Surrogate-model predictions

ML-estimated r²SCAN+rVV10 run on Ca4As2O (101) [I4/mmm] on a Nd2O2Se (0001) [P-3m1] substrate finished: work of separation W_sep = 0.86 J m-2
ML-estimated r²SCAN+rVV10 run on PtCoO2 (0001) [R-3m] on a Ba2SnO4 (001) [I4/mmm] substrate (remark: this method failed a lab check: work of separation) finished: work of separation W_sep = 1.34 J m-2
ML-estimated r²SCAN+rVV10 run on Co2MnGa (110) [Fm-3m] on a RbF (100) [Fm-3m] substrate (remark: this method failed a lab check: work of separation) finished: work of separation W_sep = 0.5 J m-2
ML-estimated r²SCAN+rVV10 run on BaNbO3 (100) [Pm-3m] on a Co2AlSi2 (0001) [P-3m1] substrate finished: work of separation W_sep = 1.97 J m-2